# Predictions of a model fitted to DFT for materials that may not exist (not calculations)

Q: What does ML-r2SCAN+rVV10 with HSE06 band edges give for Ba(110) on Y2O3(110) (bixbyite structure)?
A: The Schottky barrier Φ$_n$ is 1.05 eV.

Q: What does ML-r2SCAN+rVV10 give for KBa$_4$GeSe$_4$ (001) (P-42m)?
A: The ionization potential (IP) is 2.50 eV.

Q: What does ML-DFT (r2SCAN) give for Zr$_9$Bi$_3$CN$_2$ (Pm-3m)?
A: The shear modulus G is 44.4 GPa.

Task: estimate the ML-DFT (r2SCAN) result for the (100) surface of Y4As2PS (P2/m).
Answer: work function Φ 3.18 eV

Q: What does ML-r2SCAN with HSE06 band edges give for barium replacing oxygen (Ba$_\text{O}$) in copper indium oxide (CuInO$_2$) (R-3m) (remark: further charges may be stable)?
A: The E(1+/0) - E$_{VBM}$ is 1.30 eV.

Q: What does ML-hybrid DFT (HSE06) give for CoCrTeO$_6$ (P4$_2$nm)?
A: The high-frequency dielectric constant is 5.14.

Task: estimate the ML-r2SCAN+rVV10 result for Tl$_2$Sb$_3$Te$_6$ (0001) (R-3m).
Answer: surface energy per unit area 0.20 J/m^2

Q: What does ML-r2SCAN+rVV10 with HSE06 band edges give for K (110)/LiTaO$_3$ (11−20)?
A: The Schottky barrier Φ$_n$ is 0.32 eV.